Machine-learning estimates, not calculations

Compound & Method & Remark & Interface separation energy [J m-2] \\
\hline
MgSe (100) covered by LaFeO$_{3}$ (100) & surrogate r2SCAN+rVV10 & - & 1.1 \\
Al$_{2}$TiO$_{5}$ (010) covered by Ti$_{3}$Se$_{4}$ (10$\bar{1}$0) & surrogate r2SCAN+rVV10 & this method failed a lab check: work of separation & 1.4 \\